Machine-learning estimates, not calculations

compound & theory & work of separation [J m⁻²] \\
\hline
C2/m TiO(201) on Pm-3m TiTc(110) & ML-estimated r2SCAN+rVV10 & 3.3 \\